# A fitted model's guesses (not first-principles results)

We ran ML-r2SCAN on cubic MoTiZr2 (#225) and found that its formation energy from the elements is 0.08 eV/atom.